Surrogate-model predictions

{"compound": "3C-SiC", "system": "diffusing N interstitials in charge state -1", "method": "surrogate r2SCAN", "kinetic barrier to long-range diffusion [eV]": 2.32}
{"compound": "Hf0.5Zr0.5O2 in hafnia's polar orthorhombic form, with Hf and Zr in alternate (001) planes", "system": "complex of a K_Hf substitution and manganese on the hafnium site", "method": "ML-predicted HSE06", "equilibrium binding energy at the conduction band's bottom [eV]": -1.14}
{"compound": "alpha-SnO", "space_group": "P4/nmm", "system": "As on O's site next to Hf on Sn's site", "method": "estimated HSE06", "energy lowering upon pairing, As_O(-1) + Hf_Sn(0) + h⁺ → As_O–Hf_Sn(0) [eV]": 0.32}
{"compound": "CuAu-I ordered InGaAs2", "system": "complex of aluminum at a gallium site and fluorine replacing an arsenic atom, an ordered alloy", "method": "surrogate HSE06", "remark": "shallow levels aren't counted", "transition level above valence band (+2/0) [eV]": 0.43}
{"compound": "monoclinic ZrO2", "space_group": "P21/c", "system": "Re on the Zr site paired with Sr in place of one Zr atom", "method": "ML-predicted HSE06", "pair binding energy at total charge -1 [eV]": 0.63}
{"compound": "alpha-Al2O3", "space_group": "R-3c", "system": "Sr replacing an Al atom next to substitutional Ti on the Al sublattice", "method": "surrogate HSE06", "remark": "shallow levels aren't counted", "+2/+1 transition level relative to the CBM (downward) [eV]": 7.63}
{"compound": "monoclinic HfO2", "system": "Fe_Hf-Ti_Hf pair", "method": "surrogate HSE06", "neutral binding energy [eV]": 0.11}
{"compound": "AlAs", "space_group": "F-43m", "system": "Sn interstitial [+2], zinc-blende", "method": "estimated r2SCAN", "migration barrier [eV]": 1.43}
{"compound": "CoSi2", "system": "vacancy-assisted C on Co sites (with V_Co), fluorite-type", "method": "ML-predicted r2SCAN", "diffusion barrier [eV]": 2.98}
{"compound": "BN", "space_group": "F-43m", "system": "single H interstitial paired with Ga substituting for B at nearest-neighbour distance", "method": "ML-estimated HSE06", "stabilization energy of the pair in Ga_B(0) + H_i(+1) → Ga_B–H_i(+1) [eV]": 0.45}
{"compound": "ZnS", "system": "+2 state of Se in interstitial configuration, zinc-blende", "method": "estimated r2SCAN", "activation energy for migration [eV]": 0.99}
{"compound": "InGaZnO4", "space_group": "P2/m", "system": "Ag on In's site next to Hf on Ga's site, an ordered alloy", "method": "ML-predicted HSE06", "binding energy of the pair in charge state -1 [eV]": 0.77}